ML estimates (not simulated directly).

[ML-r²SCAN shifted to the HSE06 gap] Hf(TeO3)2 (P21/c): birefringence at 589 nm = 0.11
[ML-r2SCAN] Sn₄AsGe₃ (Pmm2): permittivity at 633 nm (ε1) = 6
[ML-r²SCAN with HSE06's shift] non-crystalline Si₀.₇₂B₀.₁₈Ga₀.₁O₁.₈₆ (remark: a learned potential made the glass; this method failed a lab check): refractive index at 633 nm = 1.48
[ML-r2SCAN] Zr2MgN (Cmcm): density = 5.3 g/cm³